{"compound": "LaCrF6", "space_group": "Fm-3m", "method": "ML-HSE06 hybrid DFT", "estimated band gap [eV]": 5.9}
{"compound": "interface of Al0.75Ga0.25As0.4375P0.5625 with GaP0.3125As0.6875, (001) orientation, at the in-plane lattice constant of InP", "method": "ML-HSE06 with spin–orbit coupling", "remark": "this method failed a lab check", "hole barrier from the first layer into the second [eV]": -0.5}
{"compound": "Sc3SnSe2", "space_group": "C2/c", "method": "ML-r2SCAN+rVV10", "bulk modulus [GPa]": 78}
{"compound": "amorphous Fe74La13Al13 oxide", "method": "ML-r2SCAN+rVV10", "remark": "a learned potential made the glass", "density [g/cm³]": 5.2}